* SrSnO<sub>2</sub> in P2<sub>1</sub>/c, No. 14: ML-hybrid DFT (HSE06) (remark: without LO-TO splitting) highest optical phonon frequency at Γ 614 cm^-1
* Ag<sub>2</sub>B<sub>2</sub>SeS<sub>3</sub> in C2, No. 5: ML-DFT (r2SCAN) bulk modulus 90 GPa